Tl(0001)/W-ended WC(0001) stack / ML-r2SCAN+rVV10 (remark: this method failed a lab check) / ideal work of separation (W_sep) 2.06 J/m²
RuAl(110) on TiSi(001) (FeB structure) / ML-r2SCAN+rVV10 (remark: this method failed a lab check) / ideal work of separation (W_sep) 3.81 J/m²
TiN(001)/Al-ended Ti3AlC2(0001) stack / ML-r2SCAN+rVV10 (remark: this method failed a lab check) / ideal work of separation (W_sep) 1.51 J/m²
CuZn(110) on Pt2Si(101) (ThH2 structure) / ML-r2SCAN+rVV10 (remark: this method failed a lab check) / ideal work of separation (W_sep) 2.73 J/m²
Ru(0001)/Ti2N(110) stack / ML-r2SCAN+rVV10 (remark: this method failed a lab check) / ideal work of separation (W_sep) 4.14 J/m²
Sn(100) on SnO2(101) (rutile structure) / ML-r2SCAN+rVV10 (remark: this method failed a lab check) / ideal work of separation (W_sep) 1.25 J/m²
Sn(100)/Zr-ended CaZrO3(010) stack / ML-r2SCAN+rVV10 (remark: this method failed a lab check) / ideal work of separation (W_sep) 0.69 J/m²
Fe(110)/OsB2(210) stack / ML-r2SCAN+rVV10 (remark: this method failed a lab check) / ideal work of separation (W_sep) 4.12 J/m²
Re(0001)/Ti-ended Ti2AlN(0001) stack / ML-r2SCAN+rVV10 (remark: this method failed a lab check) / ideal work of separation (W_sep) 5.72 J/m²
Ag(001)/quartz-structured GeO2(0001) stack / ML-r2SCAN+rVV10 (remark: this method failed a lab check) / ideal work of separation (W_sep) 0.45 J/m²
Ta(110)/α-silicon nitride-structured Si3N4(0001) stack / ML-r2SCAN+rVV10 (remark: this method failed a lab check) / ideal work of separation (W_sep) 3.33 J/m²
Al(001) on NaCl(001) (rock salt structure) / ML-r2SCAN+rVV10 (remark: this method failed a lab check) / ideal work of separation (W_sep) 0.21 J/m²
Mo(110)/HfGeO4(001) stack / ML-r2SCAN+rVV10 (remark: this method failed a lab check) / ideal work of separation (W_sep) 2.24 J/m²
TiN(001)/BeAl2O4(100) stack / ML-r2SCAN+rVV10 (remark: this method failed a lab check) / ideal work of separation (W_sep) 1.34 J/m²
Ca(001)/YAlO3(100) stack / ML-r2SCAN+rVV10 (remark: this method failed a lab check) / ideal work of separation (W_sep) 1.23 J/m²
Pb(111)/IrO2(100) stack / ML-r2SCAN+rVV10 (remark: this method failed a lab check) / ideal work of separation (W_sep) 1.92 J/m²